Surrogate-model predictions

Task: estimate the ML-predicted HSE06 result for B occupying one In site directly beside Al at a site normally held by In in bixbyite In2O3 (Ia-3).
Answer: energy gain upon Al_In(0) + B_In(0) → Al_In–B_In(0) 0.02 eV

Task: estimate the ML-predicted HSE06 result for the Ca-on-Zr substitution and the W-on-Zr substitution side by side in monoclinic ZrO2 (P21/c).
Answer: binding energy for all-neutral constituents 5 eV

Task: estimate the ML-estimated HSE06 result for the Sc_Si substitutional defect with an empty Si lattice site as its nearest neighbour in beta-Si3N4.
Answer: defect-pair binding energy for Sc_Si(0) + v_Si(0) → Sc_Si–v_Si(0) 1.75 eV

Task: estimate the estimated HSE06 result for one H atom in an interstitial position with C substituting for O as its nearest neighbour in MgO (Fm-3m).
Answer: binding energy for C_O(-2) + H_i(+1) → C_O–H_i(-1) 3.84 eV

Task: estimate the ML-predicted HSE06 result for one H atom in an interstitial position adjacent to a single Cd atom replacing Si in alpha-quartz SiO2.
Answer: fixed-charge binding energy for Cd_Si(-2) + H_i(-1) → Cd_Si–H_i(-3) -1.14 eV

Q: What does estimated hybrid DFT (HSE06) give for Al on Sc's site next to interstitial vanadium (V, which isn't a vacancy) in cubic Sc2O3 (Ia-3)?
A: The binding energy of the complex ((Al_Sc-vanadium_i) (q = +2) from Al_Sc (q = 0) + vanadium_i (q = +2), positive if bound) is 0.59 eV.

Task: estimate the ML-estimated HSE06 result for the Cr_i-Li_i complex in rutile GeO2.
Answer: binding energy at E_F = the conduction band's bottom 0.55 eV

Q: What does surrogate HSE06 give for Hf on La's site next to Hf on La's site in hexagonal La2O3?
A: The binding energy at E_F = the conduction band's bottom is 0.34 eV.